Estimates from a network trained on simulations for materials that may not exist.

Calculations on Nb8AlC4 in C2/m, monoclinic with ML-r²SCAN yield a states at Fermi level of 0.492 per eV per atom.
Calculations on Yb6Hf2Ge11 in Cmce with ML-r²SCAN yield an elastic constant (C66) of 50.5 GPa.
With ML-r²SCAN, we obtain for Y4Te4S in Pm-3 a cohesive energy of 4.90 eV/atom.
Calculations on rhombohedral InSe(0001) on rhombohedral Ba3As2O8(0001) with ML-r2SCAN+rVV10 yield a shortest distance across of 3.47 Å.
Calculations on ZnHgS2 in P3m1, trigonal with ML-r²SCAN yield an electron Frohlich coupling of 0.48.
With ML-r²SCAN, we obtain for IrPd2Pt in P-3, trigonal a permittivity at 633 nm (ε2) of 25.4.
With ML-r²SCAN, we obtain for CaAg2Au in Cmcm, orthorhombic a cohesive energy of 3.20 eV/atom.
Calculations on Y2AlGaCu4 in I222, orthorhombic with ML-r²SCAN yield a log moment slope with log volume of 0.20.